At the ML-r²SCAN with HSE06's shift level, amorphous Ba65Sr35 oxynitride with 22% N (remark: a learned potential made the glass; this method failed a lab check) shows a predicted Tauc gap of 2.5 eV.

At the ML-r²SCAN with HSE06's shift level, glassy 79.3HfO2–12.6Al2O3–5.7SiO2–2.3La2O3 (mol%) (remark: a learned potential made the glass; this method failed a lab check) shows a predicted Tauc gap of 5.7 eV.

According to ML-r²SCAN with HSE06's shift, amorphous Ge38Sn36As26 (remark: a learned potential made the glass; this method failed a lab check) has a predicted Tauc gap of 0.3 eV.

According to ML-r²SCAN with HSE06's shift, glassy 36.3Y2O3–51.9SrO–11.9La2O3 (mol%) (remark: a learned potential made the glass; this method failed a lab check) has a predicted Tauc gap of 4.7 eV.